Estimates, from a fitted model

Table. ML-estimated lattice parameter a [angstroms].
tetragonal Mn₉Rh₃₁ [P4/m, No. 83] is 4.391
cubic PrBr₂ [Fm3̄m, No. 225] is 5.433
hexagonal DyZnPb [P6₃/mmc, No. 194] is 4.502
tetragonal Ca₀.₈₄Sr₀.₁₆Co₁.₉₁As₂ [I4/mmm, No. 139] is 3.991
cubic SrRh₁₃ [Fm3̄c, No. 226] is 8.37
tetragonal Na₃NbO₈ [I4̄2m, No. 121] is 6.54
tetragonal RbTlBr₄ [I4₁/a, No. 88] is 8.04
hexagonal SbTi₂ [P6₃/mmc, No. 194] is 4.248
tetragonal Gd₀.₇₄Sm₀.₂₆Mn₂Ge₂ [I4/mmm, No. 139] is 4.265
rhombohedral Gd₂Al₅.₆₄Sn₀.₃₆Si₄Pt [R3̄m, No. 166] is 4.142
MnCrCoSn [Fm-3m] is 6.208
TiPb [P6/mmm] is 6.028
tetragonal Ca₂TcO₄ [I4/mmm, No. 139] is 5.065
RbAuO3 [I4/mmm] is 6.34
hexagonal Os₀.₅₃Ru₀.₄₇ [P6₃/mmc, No. 194] is 2.665
tetragonal HoGa₂Pd₅ [I4/mmm, No. 139] is 4.246
cubic Hf₀.₇₆Ti₀.₂₄C [Fm3̄m, No. 225] is 4.784
tetragonal Ti₃CO₄ [I4/mmm, No. 139] is 4.992
trigonal TaTiS₂ [P3̄m1, No. 164] is 3.341
cubic TbP₃ [Pm3̄m, No. 221] is 6.43
cubic Gd₄Mg₀.₆₉Pd₁.₃₁ [F4̄3m, No. 216] is 10.33
hexagonal K₃Tl₂F₉ [P6₃cm, No. 185] is 7.23
Ba(AuGe)2 [I4/mmm] is 4.615
KEu4(CN2)3 [Im-3m] is 7.03